formula & space group & functional & zero-point vibrational energy [meV per atom] \\
\hline
RbMnCl$_3$ & R-3m, #166 & ML-r²SCAN+U+rVV10 & 24.8 \\
Ca3CoIrO6 & C2/c & ML-r²SCAN+U & 57.1 \\
MnIn$_2$TeSe$_3$ & P1, #1 & ML-r²SCAN+rVV10 & 24.4 \\
NaMgF3 & Pnma & ML-r²SCAN+U & 52.5 \\
TiCo$_2$Si$_2$ & I4/mmm, #139 & ML-r2SCAN & 53.9 \\
BaHo$_2$ZrTiS$_{10}$ & Pnma, #62 & ML-r2SCAN & 38.8 \\
FeIn$_2$TeO$_3$ & P1, #1 & ML-r²SCAN+rVV10 & 46.3 \\
Na$_3$Co(CO$_2$)$_6$ & R-3, #148 & ML-r²SCAN+U & 109 \\
CuCo$_2$(PO$_4$)$_2$ & P2$_1$/c, #14 & ML-r²SCAN+U & 87 \\
La$_6$Lu$_4$Te$_{15}$ & P4/nmm, #129 & ML-r²SCAN+rVV10 & 17.9 \\
Ba3Li4Ca3Ge2As7N & C2/m & ML-r2SCAN & 34.1 \\
ScY$_{15}$O$_{24}$ & C2, #5 & ML-r2SCAN & 60.4 \\
Lu$_4$Ga$_2$Pb$_3$O$_{12}$ & C2/c, #15 & ML-r²SCAN+U & 53.3 \\
Be$_3$CrN$_4$ & Pmn2$_1$, #31 & ML-r2SCAN & 107 \\
GeInTe$_3$ & Im-3, #204 & ML-r²SCAN+rVV10 & 20.6 \\
AgFeF3 & Pnma & ML-r²SCAN+U & 38.0 \\